Estimates, from a fitted model

compound | ML-estimated volume per atom [Å³/atom]
Ge₀.₃Sn₀.₇Sb₄Te₇ | 31.7
I₆H₃ONClF₃ | 23.2
C₉.₂Sn₀.₈H₁₀Cl₂N₂Pt | 12.23
La₂NiB₁₀ | 10.56
Na₂CdNi₂C₆S₇ | 20.0
Cd₂H₄MnN₂O₈ | 11.06
SmInS₃ | 22.0
VH7C2SCl4 | 14.24